Compound, Symmetry, Method, Bulk modulus B [GPa]
GeSbS3, R-3, ML-r²SCAN+rVV10, 27.3
Sr3Ga4Ge4, C2/m, ML-r2SCAN, 52
Cu6TaVSe8, C2, ML-r²SCAN+rVV10, 42.6
La2Mg3Ge9N16, C2/m, ML-PBEsol, 145
MnP21O35F10, Cm, ML-r²SCAN+U, 15.0
TmAu4, I4/m, ML-r2SCAN, 134
CaGa6Al6O19, P6_3mc, ML-r2SCAN, 205
ThGa12Ag3, P3m1, ML-r2SCAN, 74
Ga8SnSi7O28, P1, ML-r²SCAN+rVV10, 132
Sr2CaPN, P4/mmm, ML-r²SCAN+rVV10, 62
La2Ni4S3P, P4mm, ML-r2SCAN, 109
V4MoWO8, Pbca, ML-r2SCAN, 198
AlIrSe2, P4/mmm, ML-r2SCAN, 117
Zr3Sn2Bi5O13, I-4m2, ML-r²SCAN+U, 83
LaPt3Bi12, R-3, ML-r²SCAN+rVV10, 67
CaCoAsH, R-3m, ML-r2SCAN, 72